Surrogate-model predictions

film of fcc Al(111) on tetragonal Pd$_{4}$Se(110) | estimated r²SCAN+rVV10 | work of separation per unit area 4.3 J/m²
Ca(111) on MoSi2(101) (molybdenum disilicide structure) | estimated r²SCAN+rVV10 (remark: this method has passed no lab check, and failed one on pairs that react) | interface separation energy 2.3 J/m²
film of cubic ScAl$_{3}$(100) on γ′-Cu$_{3}$Al(001) | estimated r²SCAN+rVV10 | work of separation per unit area 2.8 J/m²
film of orthorhombic Cu$_{3}$Ge(100) on bcc Cr(110) | estimated r²SCAN+rVV10 | work of separation per unit area 3.3 J/m²
Cd(0001) on Ti-ended Ti2SC(0001) (211 MAX structure) | estimated r²SCAN+rVV10 (remark: this method has passed no lab check, and failed one on pairs that react) | interface separation energy 2.9 J/m²
P-3m1 PtSe2(0001) on Pnma SnSe(100) | estimated r²SCAN+rVV10 (remark: this method failed a lab check: work of separation) | work of separation per unit area 0.4 J/m²
Fm-3m Co(110) on Imma BaPbO3(121) | estimated r²SCAN+rVV10 (remark: this method failed a lab check: work of separation) | work of separation per unit area 3.2 J/m²
film of tetragonal MnIr(110) on bcc Li(100) | estimated r²SCAN+rVV10 | work of separation per unit area 2.6 J/m²